Machine-learning estimates, not calculations

estimated HSE06 run on wurtzite GaN (P63mc), Cd on Ga's site next to Lu on Ga's site finished: binding energy of the -1 complex = 0.02 eV
surrogate HSE06 run on antiferrodistortive SrTiO3, nearest-neighbour pair of one Ge atom in place of a host Sr atom and the V_O defect (remark: shallow levels aren't counted) finished: +4/+2 thermodynamic level below the CBM = 1.15 eV
ML-estimated HSE06 run on zinc-blende ZnSe, 0 state of Fe interstitial finished: diffusion barrier = 0.61 eV
ML-estimated HSE06 run on polar orthorhombic HfO2, complex of an extra Mn atom between lattice sites and substitutional Sr on the Hf site at nearest-neighbour separation finished: binding energy for E_F pinned at mid-gap = 0.94 eV
ML-predicted HSE06 run on α-quartz SiO2, Hf on Si's site next to Zn on Si's site finished: pair binding energy (Hf_Si(0) + Zn_Si(-2) → Hf_Si–Zn_Si(-2)) = 0.04 eV
estimated HSE06 run on silicon, interstitial Cu next to interstitial Mn (remark: shallow levels aren't counted) finished: +2/+1 level relative to the VBM = 0.52 eV
ML-predicted HSE06 run on cubic Y2O3, Te_O substitutional defect directly beside one N atom in an interstitial position finished: binding energy of the pair in charge state +2 = 0.93 eV
estimated HSE06 hybrid DFT run on 4H-SiC, boron incorporated on the silicon sublattice neighboring vanadium at an interstitial site (remark: shallow levels aren't counted) finished: double donor level (+/2+) above Ev = 1.28 eV
estimated HSE06 run on cubic BAs (F-43m), Fe at an interstitial site as a nearest neighbour of substitutional C on the As site finished: binding energy (positive if they attract) (C_As(-1) + Fe_i(+1) → C_As–Fe_i(0)) = 1.07 eV
ML-predicted HSE06 run on ZnS (F-43m), Pd migration by the interstitial mechanism, zinc-blende, charge 0 finished: long-range migration barrier = 0.62 eV
ML-HSE06 run on β-Ga2O3, nearest-neighbour pair of one H atom in an interstitial position and a single Na interstitial (remark: shallow levels aren't counted) finished: (+2/0) level measured from the valence band maximum = 4.07 eV
ML-predicted HSE06 run on diamond, complex of Cr at an interstitial site and an interstitial Ni atom at nearest-neighbour separation finished: neutral-state association energy = 2.65 eV
ML-r2SCAN run on BN (F-43m), Pt migration by the interstitial mechanism, zinc-blende, charge 0 finished: migration barrier = 1.53 eV
ML-r2SCAN run on bcc Ta, C on Ta moving with a neighbouring V_Ta finished: activation energy for migration = 1.51 eV
estimated HSE06 run on beta-Si3N4, In on the Si sublattice as a nearest neighbour of an interstitial Fe atom finished: binding energy (positive if they attract) (Fermi level at mid-gap) = 0.86 eV
estimated HSE06 run on zinc-blende GaAs, Sn on Ga's site next to interstitial Li finished: pair binding energy at total charge +2 = -0.32 eV
ML-predicted HSE06 run on bixbyite In2O3, F occupying one O site directly beside the O interstitial finished: neutral complex dissociation energy = 0.34 eV
ML-HSE06 run on 2H-AlN, P on N's site next to interstitial Fe finished: charge-neutral pair binding energy = 0.3 eV
ML-estimated HSE06 run on α-Al2O3, C_O-Fe_Al pair finished: binding energy for E_F pinned at mid-gap = 1.28 eV
surrogate HSE06 run on cubic GaSb, C on the Sb site next to a Ga_Sb substitution (remark: shallow levels aren't counted) finished: thermodynamic -1/-2 level above the valence band = 0.29 eV
estimated HSE06 run on rhombohedral LaAlO3, Fe on La's site next to Hf on Al's site finished: binding energy (positive if they attract) (Fermi level at the valence band's top) = 0.03 eV
ML-HSE06 run on HfZrO4 (Pc), Sr_Hf-V_Hf pair, an ordered alloy finished: complex binding energy, Sr_Hf(-2) + v_Hf(-2) → Sr_Hf–v_Hf(-4) = 0.46 eV
ML-estimated HSE06 run on HfSiO4 (I41/amd), strontium substituting for silicon beside magnesium at a silicon site finished: binding energy of the complex formed via Mg_Si(-2) + Sr_Si(-1) → Mg_Si–Sr_Si(-3) = -0.12 eV
ML-HSE06 run on ZrSiO4 (I41/amd), Sn substituting for Zr beside a P atom occupying a Si site finished: binding energy of the complex formed via P_Si(+1) + Sn_Zr(-2) → P_Si–Sn_Zr(-1) = 0.92 eV